Neural-network predictions for possibly hypothetical materials:

We ran an ML model of a dielectric-dependent hybrid with spin–orbit coupling on the β-Al$_{0.5}$In$_{0.5}$GaO$_3$/β-Al$_{0.25}$Ga$_{1.75}$O$_3$ heterojunction on β-Al$_{0.25}$In$_{0.25}$Ga$_{1.5}$O$_3$(001) (remark: this method failed a lab check) and found that its valence band discontinuity ΔE$_v$ (positive if higher in β-Al$_{0.5}$In$_{0.5}$GaO$_3$) is 0.16 eV.

When $\mathrm{Mg_{Ag}}$ in BaAgSb [No. 187] is calculated with ML-DD-RSH-CAM (remark: further charges may be stable), the charge-state transition level (0/1-) referenced to the VBM is 0.50 eV.

When the (100) face of BaZnOS [No. 63] (from the bulk band edges) is calculated with ML-HSE06, the ionization potential (IP) is 4.89 eV.

When LiHgO [No. 12] is calculated with ML-r²SCAN+rVV10, the ΔH$_f$ is -1.18 eV/atom.

We ran ML-r2SCAN on MgCu$_2$SiGa$_2$ [No. 11] and found that its ΔH$_f$ is -0.09 eV/atom.

When TlSeO$_2$F [No. 11] is calculated with ML-r²SCAN+rVV10, the m$_h$ is 1.62 m0.

When C$_4$H$_6$O$_4$Zn [No. 148] is calculated with ML-r²SCAN, quasi-harmonic to first order, the r2SCAN-calculated average linear thermal expansivity at room temperature is 18.0 ppm/°C.

We ran an ML model of a learned potential on 51.3Al$_2$O$_3$·16.8La$_2$O$_3$·31.9SiO$_2$ glass and found that its mass density (ρ) is 3.62 g cm⁻³.

We ran ML-r2SCAN on LuPt3B [Pm-3m] and found that its bulk modulus B is 203 GPa.

When RaP$_8$ [No. 2] is calculated with ML-r2SCAN, the modulus of rigidity (G) is 28.0 GPa.

When the (110) face of Gd$_2$Ir$_3$Ge$_5$ [No. 72] is calculated with ML-r2SCAN, the specific surface energy is 1.33 J/m².

We ran ML-HSE06, on the structure from r²SCAN+D4 on NaLiSn$_2$TeO$_2$ [No. 12] and found that its electronic contribution to the relative permittivity at the HSE06 level is 7.05.

When Sb$_{22}$Te$_{51}$Se$_{27}$ glass is calculated with an ML model of a learned potential, the mass density (ρ) is 5.65 g cm⁻³.

We ran ML-HSE06 on C$_4$H$_{16}$Cl$_6$N$_2$Sn [No. 58] and found that its estimated band gap E$_g$ is 4.27 eV.

When $\mathrm{O_{F}}$ in rhombohedral CeOF is calculated with ML-HSE06 (remark: further charges may be stable), the charge-state transition level (0/1-) referenced to the VBM is 0.64 eV.

When Pd on Si's site in LaSiBO5 [P31] is calculated with ML-r²SCAN with HSE06 band edges (remark: further charges may be stable), the charge-state transition level (0/1-) referenced to the VBM is 2.67 eV.